# Values estimated by a neural network

Cr2Ge6Te3Se9 (P1)
functional: ML-r2SCAN+rVV10
magnitude of the spin polarisation of the Fermi-level density of states: 25.8 %

Ta5Al6V2N5 (I-4m2)
functional: ML-r2SCAN
magnitude of the spin polarisation of the Fermi-level density of states: 1.4 %

Ni24Fe5 (I-43m)
functional: ML-r2SCAN
magnitude of the spin polarisation of the Fermi-level density of states: 72.8 %

BaMn (P4/n)
functional: ML-r2SCAN
magnitude of the spin polarisation of the Fermi-level density of states: 0.4 %